Formula  Symmetry  System  Functional  Result
Cu₂BAlS₄  I4̄  -  ML-r2SCAN+rVV10  average lattice thermal conductivity κL at 300 K without isotope scattering (Boltzmann transport equation, r2SCAN) 7.5 W/m-K
Y₁₅V₄Zn₃Te₁₂Se₆  I4/m  temperature: 300  ML-r2SCAN+rVV10  average lattice thermal conductivity κL at 300 K without isotope scattering (Boltzmann transport equation, r2SCAN) 3.5 W/m-K
dysprosium hafnium oxide (Dy₂HfO₅)  Pbcm  -  ML-DFT (r2SCAN)  average lattice thermal conductivity κL at 300 K without isotope scattering (Boltzmann transport equation, r2SCAN) 5.3 W/m-K
Be₉Si₂GeAs₆Se₄S₂  P1̄  temperature: 300  ML-r2SCAN+rVV10  average lattice thermal conductivity κL at 300 K without isotope scattering (Boltzmann transport equation, r2SCAN) 45 W/m-K
Zn3MgS4  P-1  temperature: 300  ML-DFT (r2SCAN)  average lattice thermal conductivity κL at 300 K without isotope scattering (Boltzmann transport equation, r2SCAN) 14.2 W/m-K
neodymium oxysulfide  P3̄m1  temperature: 300 K  ML-DFT (r2SCAN)  lattice contribution to thermal conductivity in the isotopically pure limit 14.9 W/m-K
uranyl sulfate  P2₁/c  temperature: 300 K  ML-DFT (r2SCAN)  lattice contribution to thermal conductivity in the isotopically pure limit 1.54 W/m-K
RbSbTeO6  Imma  at 300 K  ML-DFT (r2SCAN)  lattice contribution to thermal conductivity in the isotopically pure limit 3.7 W/m-K
calcium zirconium tin oxide (CaZrSnO₅)  P1̄  -  ML-DFT (r2SCAN)  average lattice thermal conductivity κL at 300 K without isotope scattering (Boltzmann transport equation, r2SCAN) 2.06 W/m-K
Ge2N3H  P63/m  temperature: 300  ML-DFT (r2SCAN)  average lattice thermal conductivity κL at 300 K without isotope scattering (Boltzmann transport equation, r2SCAN) 31.5 W/m-K
Hf3SnO8  Pmmm  at 300 K  ML-DFT (r2SCAN)  lattice contribution to thermal conductivity in the isotopically pure limit 20.3 W/m-K
SrCaNb₂As₄O₁₆  P1̄  temperature: 300 K  ML-DFT (r2SCAN)  lattice contribution to thermal conductivity in the isotopically pure limit 1.48 W/m-K
strontium calcium mercury arsenide (Sr₂Ca₃HgAs₆)  Fdd2  temperature: 300 K  ML-r2SCAN+rVV10  lattice contribution to thermal conductivity in the isotopically pure limit 1.26 W/m-K
Bi8As16O35  P1  -  ML-DFT (r2SCAN)  average lattice thermal conductivity κL at 300 K without isotope scattering (Boltzmann transport equation, r2SCAN) 0.75 W/m-K
ZnSiSb2  I-42d  at 300 K  ML-r2SCAN+rVV10  lattice contribution to thermal conductivity in the isotopically pure limit 22.8 W/m-K
barium indium aluminum telluride (BaInAlTe₄)  P4/nbm  -  ML-DFT (r2SCAN)  average lattice thermal conductivity κL at 300 K without isotope scattering (Boltzmann transport equation, r2SCAN) 1.61 W/m-K
C₂₀H₁₂N₂O₂  P1̄  temperature: 300  ML-DFT (r2SCAN)  average lattice thermal conductivity κL at 300 K without isotope scattering (Boltzmann transport equation, r2SCAN) 2.36 W/m-K
Nd₂Cu(SO₄)₂(GeO₃)₂  C2/c  temperature: 300 K  ML-DFT (r2SCAN)  lattice contribution to thermal conductivity in the isotopically pure limit 1.96 W/m-K
yttrium sesquitelluride  R3̄  temperature: 300 K  ML-r2SCAN+rVV10  lattice contribution to thermal conductivity in the isotopically pure limit 2.64 W/m-K
lanthanum hafnium chloride (LaHf₃Cl₁₅)  R3̄c  temperature: 300 K  ML-DFT (r2SCAN)  lattice contribution to thermal conductivity in the isotopically pure limit 0.52 W/m-K
Bi2Zr6O15  P-1  at 300 K  ML-DFT (r2SCAN)  lattice contribution to thermal conductivity in the isotopically pure limit 2.39 W/m-K
rubidium magnesium aluminum sulfide (RbMg₂AlS₄)  Pc  temperature: 300  ML-DFT (r2SCAN)  average lattice thermal conductivity κL at 300 K without isotope scattering (Boltzmann transport equation, r2SCAN) 1.33 W/m-K
Zn₁₃HgTe₉S₅  Cc  temperature: 300 K  ML-r2SCAN+rVV10  lattice contribution to thermal conductivity in the isotopically pure limit 3.5 W/m-K
LaPr₃I₄O₄  P3m1  temperature: 300 K  ML-DFT (r2SCAN)  lattice contribution to thermal conductivity in the isotopically pure limit 4.2 W/m-K